Formula & Method & Remark & Work of separation W_sep without relaxation [J/m^2] \\
\hline
crystalline Ru3Mo on a-ZrO2, interfacial oxygen 7 nm⁻² & ML-DFT-r2SCAN & a learned potential made the glass & 2.19 \\